Surrogate-model predictions.

At the ML-r2SCAN+rVV10 level, Cs2NbI2Br4 in I4/mmm shows a cohesive energy Ec of 3.4 eV atom⁻¹.